Surrogate-model predictions

Calculations on Sn_C + V_C complex in charge state +2 in 4H-SiC with ML-estimated HSE06 yield a diffusion barrier of 6.88 eV.